Rough figures, taken from calculations and perturbed at random.

According to approximate r2SCAN meta-GGA, the vacancy formation energy for diffusion of the Au(Al)-V(Al) complex in Al equals about 0.23 eV.
What does approximate r2SCAN meta-GGA give for the segregation energy (from the interior of GaAs) of the Al0.25Ga0.75As/GaAs(001) heterostructure with an interfacial As atom replaced by O (1.56×10¹⁴ atoms/cm²)? -0.5 eV.
Property: segregation energy per defect; system: the tungsten Σ11(332) boundary hosting oxygen in interstitial void no. 3; approximate r2SCAN (Ansatz, on a learned potential's structure, mesh ang: 32) value: -3.82 eV.
Going by approximate r2SCAN meta-GGA, the top of the highest hop in which the guest moves for diffusion of the Zr(La)-V(La) complex in hexagonal La2O3 (P-3m1, -2 charge state) should be 2.20 eV.
At the approximate HSE06 hybrid DFT level, the metastable transition level above valence band (+2/+1) for F(O)–H(i) in hafnon (HfSiO4) is about 5.56 eV.
Within the approximate r2SCAN+rVV10 with HSE06 band edges approximation, the electron barrier from the lower sheet into the upper for InOBr/MgCl2 bilayer takes the value -2.5 eV.
Approximate r2SCAN meta-GGA predicts the shift of the band offsets (GaP less Si) for O_i at the GaP/Si(001) heterointerface (0.84×10¹⁴ atoms/cm²) to be about 0.0 eV.
[approximate HSE06 hybrid DFT] The binding energy (positive if they attract) (between neutral defects) for Y(La)–Y(La) in hexagonal La2O3 is about -0.29 eV.
The top of the highest hop in which the guest moves that approximate HSE06 hybrid DFT assigns to diffusion of the Al(Ga)-V(Ga) complex in GaP (-3 charge state) is about 1.78 eV.
